These calculated values have been blurred a little, so none is exact

polar orthorhombic HfO2 (Pca2_1, no. 29), (Sc_{Hf}–V_{O}) defect complex by approximate HSE06 → binding energy for (Sc_{Hf}-V_{O})• formed from Sc_{Hf}′ + V_{O}•• (energy cost of separating the pair) 0.55 eV
Hf1 O4 Zr1 (Pc, no. 7), (La_{Zr}–Sr_{Hf}) defect complex, ordered alloy by approximate HSE06 (remark: the host may rearrange around La_Zr–Sr_Hf(+1); the host may rearrange around Sr_Hf(+1)) → binding energy for (La_{Zr}-Sr_{Hf})• formed from La_{Zr}× + Sr_{Hf}• (energy cost of separating the pair) -0.01 eV
α-GaN, (Mn_{Ga}–Sc_{Ga}) defect complex by approximate HSE06 → binding energy for (Mn_{Ga}-Sc_{Ga})× formed from Mn_{Ga}× + Sc_{Ga}× (energy cost of separating the pair) 0.33 eV